Neural-network predictions for real and hypothetical materials (not simulated directly):

At the ML-r2SCAN+rVV10 level, a film of Pbam PbZrO3(100) on P63/mmc BN(0001) (remark: this method failed a lab check) shows a work of separation of 0.3 J/m^2. At the ML-r2SCAN+rVV10 level, P63mc GaN(11-20) on R-3 CaPtF6(01-12) (remark: this method failed a lab check) shows a work of separation of 1.1 J/m^2. At the ML-r2SCAN+rVV10 level, a film of P213 RhSi(110) on Pnma GeSe(100) (remark: this method failed a lab check) shows a work of separation of 0.9 J/m^2. At the ML-r2SCAN+rVV10 level, a film of P4/nmm LaOF(001) on I4/mmm Sr3Te2(001) (remark: this method failed a lab check) shows a work of separation of 1.0 J/m^2. At the ML-r2SCAN+rVV10 level, a film of Pm-3m TmAu(111) on I4/mmm Ba2ZrS4(001) (remark: this method failed a lab check) shows a work of separation of 1.4 J/m^2. According to ML-r2SCAN+rVV10, a film of Cmc21 Cs2S3(110) on P42/mnm SnO2(100) (remark: this method failed a lab check) has a work of separation of 0.5 J/m^2. At the ML-r2SCAN+rVV10 level, a film of R-3m PdCoO2(0001) on P4/mmm TiAl(110), fit 2 (remark: this method failed a lab check) shows a work of separation of 6.0 J/m^2. According to ML-r2SCAN+rVV10, a film of I41/amd Sn(100) on Fm-3m DyH2(110) (remark: this method failed a lab check) has a work of separation of 1.5 J/m^2. According to ML-r2SCAN+rVV10, Pnma LaYO3(100) on F-43m ZnTe(110) (remark: this method failed a lab check) has a work of separation of 1.0 J/m^2. At the ML-r2SCAN+rVV10 level, a film of Fm-3m Mg2Sn(111) on P63/mmc Cr2AlC(10-10) (remark: this method failed a lab check) shows a work of separation of 1.2 J/m^2. According to ML-r2SCAN+rVV10, I4/mmm MoSi2(001) on I-42d ZnSiAs2(100), fit 2 (remark: this method failed a lab check) has a work of separation of 1.4 J/m^2. According to ML-r2SCAN+rVV10, a film of Fm-3m NaBr(100) on Pn-3m Cu2O(110) (remark: this method failed a lab check) has a work of separation of 0.8 J/m^2. According to ML-r2SCAN+rVV10, a film of P63mc CdSe(10-10) on P63/mmc Lu(10-11) (remark: this method failed a lab check) has a work of separation of 2.3 J/m^2. At the ML-r2SCAN+rVV10 level, a film of Fm-3m VN(100) on C2/c PrNbO4(110) (remark: this method failed a lab check) shows a work of separation of 0.9 J/m^2. At the ML-r2SCAN+rVV10 level, a film of Ibam Ba2ZnBi2(010) on P4/nmm SrHCl(001) (remark: this method failed a lab check) shows a work of separation of 0.3 J/m^2. According to ML-r2SCAN+rVV10, a film of Fm-3m Pt(100) on P42/mnm MnF2(100) (remark: this method failed a lab check) has a work of separation of 0.9 J/m^2. At the ML-r2SCAN+rVV10 level, a film of F-43m ZnS(110) on P-4m2 InGaAs2(100) [zincblende (110)] (remark: this method failed a lab check) shows a work of separation of 0.7 J/m^2. At the ML-r2SCAN+rVV10 level, a film of Fd-3m MgAl2O4(100) on P63/mcm Nb5N6(0001) (remark: this method failed a lab check) shows a work of separation of 2.7 J/m^2. According to ML-r2SCAN+rVV10, a film of I4/mmm KrF2(101) on P-3m1 La2O3(0001) (remark: this method failed a lab check) has a work of separation of 1.1 J/m^2. At the ML-r2SCAN+rVV10 level, a film of P6/mmm TaB2(10-12) on I-42d CuGaS2(110), fit 2 (remark: this method failed a lab check) shows a work of separation of 2.3 J/m^2. At the ML-r2SCAN+rVV10 level, a film of I4/mmm TiGa3(001) on I41/a NbO2(101) (remark: this method failed a lab check) shows a work of separation of 1.8 J/m^2. At the ML-r2SCAN+rVV10 level, a film of P4/mmm TiAl(001) on Pmc21 AlGaN2(100) [wurtzite (11-20)] (remark: this method failed a lab check) shows a work of separation of 3.8 J/m^2. According to ML-r2SCAN+rVV10, a film of Pm-3m RuAl(100) on F-43m CuI(100), fit 2 (remark: this method failed a lab check) has a work of separation of 2.4 J/m^2. According to ML-r2SCAN+rVV10, a film of Fm-3m Ag(111) on Fm-3m Cs2TeCl6(100) (remark: this method failed a lab check) has a work of separation of 0.2 J/m^2.